crystal & space group & case & theory & remark & donor level (+/0) above Ev [eV] \\
\hline
ZnGa2SiAs4 & I-42m & As vacancy & ML-DFT-HSE06 & further charges may be stable & 0.71 \\